Properties predicted by machine learning for known or invented materials (not calculations)

ML-r2SCAN run on monoclinic Fr₂Rb₄Zn₂O₅ (space group C2/m, No. 12) finished: electron effective mass = 0.37 m_e
ML-r2SCAN run on orthorhombic AcBS₃ (space group Pna2₁, No. 33) finished: electron effective mass = 2.53 m_e
ML-r²SCAN+U run on cubic lead manganese tungstate (space group Fm3̄m, No. 225) finished: electron effective mass = 1.10 m_e
ML-r2SCAN run on triclinic K₃RbNaZn₂GaH₁₁ (space group P1̄, No. 2) finished: electron effective mass = 0.93 m_e
ML-r2SCAN run on KLiO (space group P2) finished: electron effective mass = 0.49 m_e
ML-r²SCAN+rVV10 run on monoclinic C₁₅H₁₄TiN (space group Cc, No. 9) finished: electron effective mass = 8.4 m_e
ML-r²SCAN+U run on orthorhombic CaNi₂In₈O₁₅ (space group Cmc2₁, No. 36) finished: electron effective mass = 0.256 m_e
ML-r2SCAN run on triclinic NaTb₃SnGeAs₂Se₁₁ (space group P1, No. 1) finished: electron effective mass = 0.58 m_e